These calculated values have been blurred a little, so none is exact.

If you need the transition level above valence band (0/-1) for a pair made of Ga substituting for Zr and Nb substituting for Zr in monoclinic ZrO2 (P2_1/c), approximate DFT-r2SCAN gives about 3.16 eV.
The approximate DFT-HSE06 prediction for the transition level above valence band (-1/-2) of a pair made of Al substituting for Si and Sn substituting for Si in alpha-quartz SiO2 (remark: some electrons of Al_Si–Sn_Si(-2) may be the host's own) is about 7.1 eV.
This section concerns a pair made of B substituting for Be and B substituting for Be in α-BeO, whose transition level above valence band (-1/-2) in approximate DFT-r2SCAN is about 7.11 eV.
As for a pair made of C substituting for O and Sr substituting for Zr in m-ZrO2 (remark: C_O–Sr_Zr(+4) is lower with its parts further apart; the host may rearrange around C_O–Sr_Zr(+4); C_O–Sr_Zr(+4) may not be converged), the transition level above valence band (+4/+2) with approximate DFT-HSE06 comes out at 2.1 eV.
Modelling a pair made of P substituting for Si and a H interstitial defect in β-Si3N4 (P6_3/m) with approximate DFT-HSE06, one finds that the transition level above valence band (0/-2) is about 4.4 eV.
